Estimated by a model fitted to DFT

Crystal & Symmetry & Case & Functional & Remark & Result \\
\hline
wurtzite gallium nitride & P6$_3$mc & Y substituting for Ga neighboring a N vacancy defect & ML-HSE06 hybrid DFT & - & binding energy E$_b$ for $\mathrm{Y_{Ga}}^{0}$ + $\mathrm{Vac_{N}}^{0}$ -> ($\mathrm{Y_{Ga}}$-$\mathrm{Vac_{N}}$)$^{0}$ (energy released on pairing) 0.85 eV \\
IGZO (InGaZnO$_4$) & P2/m & Na substituting for Zn neighboring an interstitial F atom, ordered arrangement of the alloy atoms & ML-estimated HSE06 hybrid DFT & shallow levels aren't counted & acceptor level (0/-) below E$_c$ 2.16 eV \\
hexagonal lanthanum oxide & - & Re substituting for La neighboring an O interstitial & ML-predicted HSE06 hybrid DFT & - & binding energy E$_b$ for $\mathrm{Re_{La}}^{0}$ + $\mathrm{O_{i}}^{2-}$ -> ($\mathrm{Re_{La}}$-$\mathrm{O_{i}}$)$^{2-}$ (energy released on pairing) 0.6 eV \\
2H-tungsten diselenide & P6$_3$/mmc & Cl substituting for Se neighboring an interstitial Cu atom & surrogate HSE06 hybrid DFT & - & binding energy E$_b$ for $\mathrm{Cl_{Se}}^{0}$ + $\mathrm{Cu_{i}}^{+}$ -> ($\mathrm{Cl_{Se}}$-$\mathrm{Cu_{i}}$)$^{+}$ (energy released on pairing) 0.1 eV \\
zinc-blende SiGe & F-43m & Cr on Si's site next to interstitial Ni, an ordered alloy & ML-predicted HSE06 hybrid DFT & - & binding energy E$_b$ for neutral pair from neutral constituents (energy released on pairing) 0.32 eV \\
4H-silicon carbide & P6$_3$mc & S substituting for Si neighboring vanadium substituting for Si & estimated HSE06 hybrid DFT & shallow levels aren't counted & acceptor level (0/-) below E$_c$ 0.45 eV \\
θ-alumina & C2/m & Ba substituting for Al neighboring an interstitial Li atom & ML-HSE06 hybrid DFT & shallow levels aren't counted & donor level (+/0) below E$_c$ 5.4 eV \\
2H-MoS2 & P63/mmc & In on Mo's site next to P on S's site & ML-HSE06 hybrid DFT & shallow levels aren't counted & acceptor level (0/-) above E$_v$ 0.21 eV \\